compound; symmetry; functional; remark; result
cubic Ni(111)/tetragonal Rb2HgO2(001); -; ML-r2SCAN+rVV10 with HSE06 band edges; this method failed a lab check; electron barrier 2.67 eV
PdSn/GaAs(110) contact; -; ML-r2SCAN with HSE06 band edges; this method failed a lab check; electron barrier 0.74 eV
NaYRuH6; F-43m; ML-r2SCAN; -; formation energy -0.60 eV/atom
film of cubic HfC(100) on trigonal SrMg2N2(0001); -; ML-r2SCAN+rVV10; this method failed a lab check; work of separation 1.40 J/m²